These calculated values have been blurred a little, so none is exact.

For PtAl$_2$/Si(110) (remark: this method failed its lab check), approximate r²SCAN with HSE06 band edges gives the electron barrier as 0.6 eV.
We consider a pair made of a F dopant on an O site and a F dopant on an O site in alpha-quartz SiO$_2$, for which the approximate HSE06 binding energy (positive if they attract) (F_O(+1) + F_O(+1) → F_O–F_O(+2)) is about -0.85 eV.
The short answer is that the approximate r2SCAN migration barrier (in all three dimensions) for interstitial Zn diffusion in 3C-SiC (F$\bar{4}$3m, q = +2) is about 1.66 eV.
Method: approximate HSE06; property: metastable transition level below conduction band (-5/-6); structure: a pair made of a C dopant on an Al site and a N dopant on an O site in α-Al$_2$O$_3$ (R$\bar{3}$c) (remark: C_Al–N_O(-6) can rearrange into a lower defect; C_Al–N_O(-6) has rearranged away from the named sites; some electrons of C_Al–N_O(-6) may be the host's own; C_Al–N_O(-6) may not be converged; the host may rearrange around C_Al–N_O(-6)); value: about 0.2 eV.
Turning to Au migration by the vacancy mechanism in Pt (Fm-3m, fcc, on Pt's site, paired with a vacancy of Pt), the approximate r2SCAN activation energy of diffusion amounts to 1.51 eV.
The entry for a pair made of a Be dopant on a Ga site and a Ti dopant on a Ga site in monoclinic Ga$_2$O$_3$ records the approximate HSE06 binding energy (positive if they attract) (between neutral defects) as about 2.98 eV.
For Ta$_2$C/ZnO(10$\bar{1}$0) (remark: this method failed its lab check), the approximate r²SCAN with HSE06 band edges electron barrier is 0.0 eV.
Approximate HSE06 metastable transition level above valence band (0/-1) for a pair made of a Be dopant on a Ga site and an As monovacancy in zinc-blende GaAs (F$\bar{4}$3m): 0.65 eV.
For the InAs/In$_{0.6875}$Al$_{0.3125}$As$_{0.75}$Sb$_{0.25}$ interface on a (110) InAs substrate, we find the approximate HSE06 + spin-orbit coupling hole barrier from the first layer into the second to be about -0.36 eV.
The value we adopt for the approximate r²SCAN+rVV10 with HSE06 band edges hole barrier of a film of Ti(10$\bar{1}$0) on AgAlTe$_2$(110) (remark: this method failed a lab check: a barrier's change between two metals on one substrate) is 1.14 eV.
Here the binding energy (positive if they attract) (C_N(0) + Ca_Al(-1) → C_N–Ca_Al(-1)) for a pair made of a C dopant on a N site and a Ca dopant on an Al site in wurtzite AlN (P6$_3$mc) is given by approximate PBE0 as 1.0 eV.
The value we adopt for the approximate HSE06 partition energy (inside AlAs less inside GaAs) of O in place of As at the interface of AlAs on GaAs(001) (1.56×10¹⁴ per cm²) (remark: a nearly equal site gives another shift) is -0.95 eV.
With exchange and correlation described by approximate HSE06 + spin-orbit coupling, the hole barrier from the first layer into the second for the Al$_{0.9375}$Ga$_{0.0625}$P$_{0.9375}$Sb$_{0.0625}$/GaP interface on a (001) GaP substrate is -0.11 eV.
We report the approximate PBE0 binding energy (positive if they attract) (Ga_Zr(+1) + Hf_Zr(0) → Ga_Zr–Hf_Zr(+1)) for a pair made of a Ga dopant on a Zr site and a Hf dopant on a Zr site in m-ZrO$_2$ (remark: the host may rearrange around Ga_Zr–Hf_Zr(+1); the host may rearrange around Ga_Zr(+1)) as 0.04 eV.
